# ML estimates for known or invented materials (not first-principles results)

According to ML-r2SCAN, the (0001) surface of Hg2LuAl3 [P63/mmc] has a mean of the two principal surface stresses (tension positive) of 1.18 N/m. According to ML-r2SCAN, the (11-20) surface of BaCaNF [R3m] has a mean of the two principal surface stresses (tension positive) of 0.67 N/m. According to ML-r2SCAN+U, the (10-2) surface of Mg2VWO6 [P21/c] has a mean of the two principal surface stresses (tension positive) of -0.07 N/m. According to ML-r2SCAN, the (221) surface of Sc6Zn2ON [Fm-3m] has a mean of the two principal surface stresses (tension positive) of 1.12 N/m. At the ML-r2SCAN level, the (110) surface of MgAgGa4 [C2/m] shows a mean of the two principal surface stresses (tension positive) of 1.13 N/m. According to ML-r2SCAN, the (11-20) surface of YLu2Fe3C3O3 [P63mc] has a mean of the two principal surface stresses (tension positive) of 0.63 N/m. At the ML-r2SCAN+rVV10 level, the (001) surface of Be2Ge2Sb3P [C2] shows a mean of the two principal surface stresses (tension positive) of 1.72 N/m. At the ML-r2SCAN level, the (031) surface of Co3Al [Pnma] shows a mean of the two principal surface stresses (tension positive) of 2.30 N/m. According to ML-r2SCAN, the (001) surface of ZrY2Ge2 [Immm] has a mean of the two principal surface stresses (tension positive) of 1.21 N/m. According to ML-r2SCAN+rVV10, the (001) surface of Mg6Si2PO11F3 [P-1] has a mean of the two principal surface stresses (tension positive) of -0.29 N/m. According to ML-r2SCAN+rVV10, the (111) surface of RaSrCa2Se4 [P2/m] has a mean of the two principal surface stresses (tension positive) of 0.62 N/m. At the ML-r2SCAN level, the (001) surface of Zr6Zn5Al [Immm] shows a mean of the two principal surface stresses (tension positive) of 1.97 N/m. According to ML-r2SCAN+U, the (010) surface of Ca4RhSbO8 [Cmmm] has a mean of the two principal surface stresses (tension positive) of 1.28 N/m. At the ML-r2SCAN level, the (100) surface of Pa5Te4 [C2/m] shows a mean of the two principal surface stresses (tension positive) of 0.27 N/m. According to ML-r2SCAN, the (001) surface of K5NBr2 [Immm] has a mean of the two principal surface stresses (tension positive) of 0.16 N/m. At the ML-r2SCAN level, the (10-11) surface of W5Ge3 [P63/mcm] shows a mean of the two principal surface stresses (tension positive) of 2.96 N/m. According to ML-r2SCAN, the (102) surface of V4CN3 [P2/c] has a mean of the two principal surface stresses (tension positive) of 3.96 N/m. At the ML-r2SCAN level, the (023) surface of Ba6TlBO [Cccm] shows a mean of the two principal surface stresses (tension positive) of 0.27 N/m. At the ML-r2SCAN level, the (110) surface of Cs2SeO3 [C2/m] shows a mean of the two principal surface stresses (tension positive) of 0.14 N/m. At the ML-r2SCAN level, the (100) surface of Sr3Sn2Ge4Au6 [Pmmm] shows a mean of the two principal surface stresses (tension positive) of 0.77 N/m. According to ML-r2SCAN, the (312) surface of Sc6SnBi [P4/mmm] has a mean of the two principal surface stresses (tension positive) of 1.07 N/m. According to ML-r2SCAN+U, the (210) surface of MnSb2O4 [P42/mbc] has a mean of the two principal surface stresses (tension positive) of 0.19 N/m. At the ML-r2SCAN level, the (111) surface of LaOs3C [Pm-3m] shows a mean of the two principal surface stresses (tension positive) of 2.22 N/m. According to ML-r2SCAN, the (110) surface of La5Au2 [C2/c] has a mean of the two principal surface stresses (tension positive) of 0.56 N/m. At the ML-r2SCAN level, the (001) surface of PbSiO [P2/m] shows a mean of the two principal surface stresses (tension positive) of 0.23 N/m. At the ML-r2SCAN+rVV10 level, the (100) surface of SrPb4Se5 [P4/mmm] shows a mean of the two principal surface stresses (tension positive) of 0.14 N/m. According to ML-r2SCAN, the (101) surface of ScRhCu2 [P4/mmm] has a mean of the two principal surface stresses (tension positive) of 1.97 N/m. At the ML-r2SCAN level, the (001) surface of Si8O15 [P-1] shows a mean of the two principal surface stresses (tension positive) of -0.28 N/m. According to ML-r2SCAN, the (1-10) surface of Sr2ZnTi2O7 [P1] has a mean of the two principal surface stresses (tension positive) of 0.64 N/m. At the ML-r2SCAN level, the (111) surface of Ge23B6 [Fm-3m] shows a mean of the two principal surface stresses (tension positive) of 0.80 N/m. At the ML-r2SCAN+U level, the (110) surface of VF3 [C2/c] shows a mean of the two principal surface stresses (tension positive) of -0.11 N/m. According to ML-r2SCAN, the (012) surface of Ni3P8Pd21 [Pmmm] has a mean of the two principal surface stresses (tension positive) of 1.70 N/m.